# ML estimates for real and hypothetical materials

Ni$_{5}$Ge [Cmme, #67] was studied in ML-HSE06 hybrid DFT, where its predicted band gap equals 0.00 eV. Within ML-HSE06 hybrid DFT, CoMoSe$_{2}$ [Pnma, #62] is found to have a predicted band gap of 0.00 eV. CaLa4P5 [Immm] was studied in ML-HSE06 hybrid DFT, where its predicted band gap equals 0.00 eV. Hf$_{2}$Ag$_{6}$BPdF$_{19}$ [C2/m, #12] was studied in ML-HSE06 hybrid DFT, where its predicted band gap equals 3.25 eV. C$_{2}$H$_{6}$N$_{4}$O$_{4}$PRb [Fdd2, #43] was studied in ML-HSE06 hybrid DFT, where its predicted band gap equals 6.89 eV. K$_{3}$B$_{2}$(PO$_{4}$)$_{3}$ [Pna2$_{1}$, #33] was studied in ML-HSE06 hybrid DFT, where its predicted band gap equals 7.37 eV. Within ML-DD-r²SCANH with spin-orbit coupling, V$_{2}$Mo$_{2}$O$_{11}$ [Imm2, #44] is found to have a predicted band gap of 2.75 eV. Within ML-HSE06 hybrid DFT, ilmenite-type ZnMnO$_{3}$ is found to have a predicted band gap of 3.34 eV. Within ML-HSE06 hybrid DFT, caesium platinide [P6$_{3}$/mmc, #194] is found to have a predicted band gap of 2.16 eV. Within ML-DD-r²SCANH with spin-orbit coupling, CdSnTe$_{2}$S [P2$_{1}$/c, #14] is found to have a predicted band gap of 1.28 eV. PbPVO$_{5}$ [C2/c, #15] was studied in ML-HSE06 hybrid DFT, where its predicted band gap equals 2.68 eV. Within ML-HSE06 hybrid DFT, Ca$_{2}$SiBrClO$_{3}$ [I-4, #82] is found to have a predicted band gap of 6.30 eV. Na$_{2}$OsCdH$_{6}$ [P-3m1, #164] was studied in ML-HSE06 hybrid DFT, where its predicted band gap equals 3.07 eV. Ba$_{8}$Sr$_{3}$Nb$_{4}$ZnO$_{24}$ [Pmm2, #25] was studied in ML-HSE06 hybrid DFT, where its predicted band gap equals 3.26 eV. Within ML-HSE06 hybrid DFT, C$_{9}$H$_{14}$NbKN$_{3}$O$_{10}$ [P-1, #2] is found to have a predicted band gap of 3.65 eV. HgBeSe$_{2}$ [P-4m2, #115] was studied in ML-HSE06 hybrid DFT, where its predicted band gap equals 1.49 eV. Pd$_{3}$GeS [Pmc2$_{1}$, #26] was studied in ML-HSE06 hybrid DFT, where its predicted band gap equals 0.00 eV. Within ML-HSE06 hybrid DFT, NaTlCaCl6 [P-31c] is found to have a predicted band gap of 3.72 eV. K$_{10}$Mg$_{2}$Ge$_{5}$Te$_{8}$Pb$_{3}$S$_{12}$ [Pna2$_{1}$, #33] was studied in ML-HSE06 hybrid DFT, where its predicted band gap equals 2.23 eV. Within ML-DD-r²SCANH with spin-orbit coupling, ordered BeGeAs$_{0.5}$P$_{1.5}$ [Pna2$_{1}$, #33] is found to have a predicted band gap of 1.45 eV. ordered Mg$_{0.5}$Zn$_{0.5}$SiN$_{2}$ [Pc, #7] was studied in ML-HSE06 hybrid DFT, where its predicted band gap equals 5.13 eV. Ca$_{2}$SrCo$_{2}$O$_{6}$ [Amm2, #38] was studied in ML-HSE06 hybrid DFT, where its predicted band gap equals 2.23 eV. Within ML-HSE06+D3, MgLa$_{2}$C$_{2}$ [P-3m1, #164] is found to have a predicted band gap of 0.00 eV. Within ML-HSE06 hybrid DFT, ordered K$_{0.6}$Rb$_{0.4}$CaInCl$_{6}$ [Cc, #9] is found to have a predicted band gap of 4.92 eV. FrAmSe$_{4}$ [P4/nbm, #125] was studied in ML-HSE06 hybrid DFT, where its predicted band gap equals 0.99 eV. ScAl$_{4}$BiPb$_{2}$O$_{11}$ [Cm, #8] was studied in ML-HSE06 hybrid DFT, where its predicted band gap equals 4.21 eV. Within ML-HSE06 hybrid DFT, tetragonal Rb2ThBr6 [P4_2/mnm] is found to have a predicted band gap of 5.41 eV. Within ML-HSE06 hybrid DFT, Rb$_{2}$NaNbOF$_{5}$ [I4mm, #107] is found to have a predicted band gap of 3.01 eV. Within ML-HSE06 hybrid DFT, Li$_{2}$CaDy$_{4}$Mg$_{4}$Si$_{4}$O$_{16}$F$_{8}$ [I4$_{1}$22, #98] (remark: 4f levels left out) is found to have a predicted band gap of 6.92 eV. Within ML-HSE06 hybrid DFT, Na$_{10}$SnW$_{3}$S$_{16}$ [I-4, #82] is found to have a predicted band gap of 2.67 eV. InLiSn2O6 [C2/c] was studied in ML-HSE06 hybrid DFT, where its predicted band gap equals 3.25 eV. RbTaS2 [P2/m] was studied in ML-DD-r²SCANH with spin-orbit coupling, where its predicted band gap equals 0.87 eV.